Surrogate-model predictions

- monoclinic Ag2SiS3 (10-1)/orthorhombic Pb3O4 (110) junction: ML-r2SCAN+rVV10 work of separation 0.4 J/m²
- orthorhombic CaZrO3 (010)/monoclinic Y2MoO6 (100) junction: ML-r2SCAN+rVV10 work of separation 1.6 J/m²
- tetragonal Nb3B2 (110)/tetragonal BAsO4 (100) junction: ML-r2SCAN+rVV10 (remark: this method failed a lab check: work of separation) work of separation 4.1 J/m²
- tetragonal CuAu (110)/tetragonal TiGa3 (112) junction: ML-r2SCAN+rVV10 work of separation 2.5 J/m²
- I-43m Pd16S7(110) on P4/mmm CoPt(100): ML-r2SCAN+rVV10 work of separation 3.3 J/m²
- hexagonal ScTe (10-13)/tetragonal Co2B (110) junction: ML-r2SCAN+rVV10 work of separation 3.5 J/m²
- Fd-3m LaNi2(111) on Fm-3m NdTe(100): ML-r2SCAN+rVV10 work of separation 1.4 J/m²
- cubic TbHg (111)/monoclinic TaAs2 (10-1) junction: ML-r2SCAN+rVV10 work of separation 2.5 J/m²
- cubic MgPd (111)/orthorhombic Sr2Nb2O7 (010) junction: ML-r2SCAN+rVV10 (remark: this method failed a lab check: work of separation) work of separation 1.2 J/m²
- tetragonal ZrS (001)/cubic LiAlGe (110) junction: ML-r2SCAN+rVV10 (remark: this method failed a lab check: work of separation) work of separation 0.5 J/m²
- hexagonal TiB2 (10-12)/tetragonal GeO2 (100) junction: ML-r2SCAN+rVV10 (remark: this method failed a lab check: work of separation) work of separation 2.3 J/m²
- Pm-3m HoHg(110) on Pca21 HfO2(210): ML-r2SCAN+rVV10 (remark: this method failed a lab check: work of separation) work of separation 2 J/m²
- CoAl (110)/scheelite-type LiYF4 (112) interface: ML-r2SCAN+rVV10 (remark: this method failed a lab check: a work of adhesion's change between two substrates) work of separation 0.5 J/m²
- tetragonal Zr2Ni (101)/monoclinic BaBiO3 (111) junction: ML-r2SCAN+rVV10 (remark: this method failed a lab check: work of separation) work of separation 4.2 J/m²
- Pm-3m HfIr3(111) on P4/mmm MnGa(001): ML-r2SCAN+rVV10 work of separation 4.7 J/m²
- Ga (010)/matlockite-type LaOBr (001) interface: ML-r2SCAN+rVV10 (remark: this method failed a lab check: a work of adhesion's change between two substrates) work of separation 0.3 J/m²
- Cmcm ZrSi2(010) on Pnnm CrB4(101): ML-r2SCAN+rVV10 work of separation 3.3 J/m²
- hexagonal YSi2 (10-11)/rhombohedral Sb2Te2Se (0001) junction: ML-r2SCAN+rVV10 (remark: this method failed a lab check: work of separation) work of separation 0.4 J/m²
- C2/m TaTe2(20-1) on Fm-3m PtIn2(110): ML-r2SCAN+rVV10 work of separation 0.8 J/m²
- cubic AcH2 (110)/trigonal Zr5Te6 (11-20) junction: ML-r2SCAN+rVV10 work of separation 1.3 J/m²
- hexagonal Sr (0001)/orthorhombic PtGe (011) junction: ML-r2SCAN+rVV10 work of separation 2.2 J/m²
- Ir(001) on BN(0001) (layered boron nitride structure): ML-r2SCAN+rVV10 (remark: this method failed its lab check) work of separation 0.6 J/m²
- Cmcm ZrGe2(010) on F-43m GaAs(100): ML-r2SCAN+rVV10 (remark: this method failed a lab check: work of separation) work of separation 1.7 J/m²
- orthorhombic Ag5SbS4 (010)/rhombohedral RbDyS2 (10-14) junction: ML-r2SCAN+rVV10 work of separation 0.6 J/m²